Estimates for ideal, clean interfaces

Formula	Functional	Remark	Work of separation [J m⁻²]
LaMg(111) (Pm-3m) covered by Ti(10-10) (P63/mmc)	ML-r2SCAN+rVV10	-	2.69
Pm-3m AuZn(110) on P63/mmc Mo2GaC(0001)	ML-r2SCAN+rVV10	-	3.77
BaZrN2(001) (P4/nmm) covered by Ta(100) (Im-3m)	ML-r2SCAN+rVV10	this method failed a lab check: work of separation	1.5
CsGeI3(11-20) (R3m) covered by PdTe(10-10) (P63/mmc)	ML-r2SCAN+rVV10	this method failed a lab check: work of separation	0.3